Predictions of a model fitted to DFT for possibly hypothetical materials (not calculations).

ML-r2SCAN+rVV10 run on Cs2PuBr4F2 (C2/m, #12) finished: hole mass = 3.00 m_e
ML-r2SCAN run on Cs3Rb9Nd4P8O32 (P21/m, #11), at 300 K finished: isotopically pure lattice thermal conductivity = 0.71 W/(m K)
ML-r2SCAN run on ScRhAl (Imma, #74) finished: plasma frequency = 4.55 eV
ML-r2SCAN run on amorphous Bi39Ti36Mg25 oxide (remark: a learned potential made the glass) finished: static dielectric constant = 24.2
ML-r2SCAN+rVV10 with HSE06 band edges run on Pnma TiSi(110) on Pm-3m RbHgF3(110) (remark: this method failed a lab check) finished: electron barrier = 0.06 eV
ML-r2SCAN run on Pd2HfGa(10-13) (P63/mmc, #194) finished: work function = 4.10 eV
ML-HSE06 run on Fe9Al7O24 (P1) finished: electronic permittivity = 4.30
ML-r2SCAN run on Th3Ni3Bi4 (I-43d), (110) surface finished: surface energy = 1.15 J/m²
ML-r2SCAN with HSE06 band edges run on TaNi2/InGaP2(110) Schottky contact (remark: this method failed a lab check) finished: electron barrier = 0.79 eV
ML-r2SCAN with hybrid band edges run on a-AlScAs2/GaN (remark: a learned potential made the glass; this method failed a lab check) finished: electron barrier = 0.99 eV
ML-r2SCAN+rVV10 with HSE06 band edges run on cubic AgBr(100)/hexagonal MoTe2(0001) heterointerface, fit 2 finished: valence offset (film less substrate) = -0.40 eV
ML-r2SCAN run on Mg2Pd8Ag (C2/m, #12) finished: formation energy = -0.35 eV per atom
ML-r2SCAN run on TaSi (P213, #198) finished: predicted band gap = 0.00 eV
ML-r2SCAN run on a-SiO2/a-HfO2 heterostructure with a ternary oxide interlayer of 75 cation% Te and 25 cation% Mg (remark: a learned potential made the glass; this method failed a lab check; the HfO2 is largely crystalline) finished: threshold shift = -0.727 V
ML-r2SCAN run on ThNi2As2 (I4/mmm) (remark: without LO-TO splitting) finished: highest zone-center phonon frequency = 247 cm⁻¹
ML-r2SCAN+rVV10 run on Sb0.54Te0.32Ge0.14 glass (remark: a learned potential made the glass) finished: formation energy = 0.08 eV/atom
ML-r2SCAN run on Ta3Co8Ni17B8 (I4/mmm) finished: formation energy = -0.27 eV per atom
ML-LDA run on TaTi12In8N6(001) (I4/m, #87) finished: work function = 4.23 eV
ML-r2SCAN+rVV10 with HSE06 band edges run on monolayer WSSe (Se side down) in contact with Al(110) (remark: this method failed a lab check) finished: electron barrier = 0.69 eV
ML-r2SCAN with HSE06 band edges run on K3(SiO3)F (P3), Pt on K's site, in the growth that favours it most (remark: further charges may be stable) finished: formation energy with Fermi level in mid gap = 2.33 eV
ML-r2SCAN run on CaGeN2 (I-42d, #122) finished: electronic permittivity by r2SCAN = 5.21
ML-r2SCAN+rVV10 with HSE06 band edges run on monolayer BiOCl in contact with Cu3Au(111) (remark: this method failed a lab check) finished: electron barrier = -0.17 eV
an ML model of an optimally tuned hybrid with spin-orbit coupling run on HoAgTe2 (Pm, #6) (remark: 4f levels left out) finished: predicted band gap = 1.35 eV
ML-HSE06 + SOC run on GaAs0.8125P0.1875–Al0.375Ga0.625As0.0625P0.9375 heterointerface grown on GaP(110) (remark: this method failed a lab check) finished: hole barrier from the first layer into the second = 0.82 eV
ML-r2SCAN run on V-doped Al at 750 K finished: free energy of segregation to grain boundaries = -0.22 eV
ML-HSE06 on a learned potential's paths run on BST50 (BaSrTi2O6) (C2, #5), Sr vacancy (V_Sr) diffusion, ion charge: 2, path: the easiest finished: migration barrier = 3.72 eV
ML-r2SCAN run on Ba9Cd3Pb2S14 (P-1), at 300 K finished: isotopically pure lattice thermal conductivity = 0.86 W/(m K)
ML-r2SCAN with HSE06 band edges run on ZrVSi/AlGaN2(0001) Schottky contact (remark: this method failed a lab check) finished: electron barrier = 0.90 eV
ML-r2SCAN run on YScTe2SeS (P1, #1), temperature: 300 finished: mean lattice thermal conductivity with one isotope of each element at 300 K by the Boltzmann equation in r2SCAN = 1.18 W/(m K)
ML-r2SCAN run on Tm(OH)2Cl (Pnma), neutral H vacancy, H-rich finished: formation energy = 2.85 eV
ML-r2SCAN run on RhZn3As3 (Pca21, #29) finished: resistivity at 300 K = 82 μΩ cm
ML-r2SCAN and HSE06 run on Ag2ZnF6 (Pmma, #51) finished: static dielectric constant = 7.1